Machine-learning estimates, not calculations

estimated HSE06 predicts that the In–Ga complex (InZr–GaSi) in O4 Si1 Zr1 [I4_1/amd, No. 141] (remark: shallow levels aren't counted) has a donor level (0/+1) above Ev of 0.14 eV.

ML-estimated HSE06 predicts that Mo on Zn's site next to a vacancy of O in wurtzite ZnO [P63mc] (remark: shallow levels aren't counted) has a triple donor level (+2/+3) above Ev of 0.8 eV.

ML-HSE06 predicts that the P–Fe complex (PO–FeZr) in ordered Hf0.5Zr0.5O2 [Pc, No. 7] (ordered alloy structure) (remark: shallow levels aren't counted) has a double acceptor level (−2/−1) above Ev of 3.06 eV.

ML-estimated HSE06 gives the O–I complex (O_i–I_O) in zircon-type HfSiO4 (remark: shallow levels aren't counted) a transition level (+3/+4) above Ev of 0.06 eV.

surrogate HSE06 predicts that the vacancy–Sc complex (VO–ScAl) in α-Al2O3 [R-3c, No. 167] (remark: shallow levels aren't counted) has a transition level (−4/−3) above Ev of 8.1 eV.

ML-estimated HSE06 predicts that the Si–Ag complex (Si_i–Ag_Si) in 4H-SiC [P6_3mc, No. 186] (remark: shallow levels aren't counted) has an acceptor level (−1/0) above Ev of 1.87 eV.

estimated HSE06 predicts that the C–Nb complex (C_i–Nb_Si) in diamond cubic Si (remark: shallow levels aren't counted) has a donor level (0/+1) above Ev of 0.46 eV.

ML-predicted HSE06 predicts that the Si–C complex (SiBe–CBe) in wurtzite BeO [P6_3mc, No. 186] (remark: shallow levels aren't counted) has a transition level (−4/−2) above Ev of 8.6 eV.